Surrogate-model predictions

ML-estimated r²SCAN+rVV10 gives zirconium dihydride (101) (I4/mmm) covered by niobium nitride (10-10) (P-6m2) a work of separation W_sep of 2.68 J m⁻².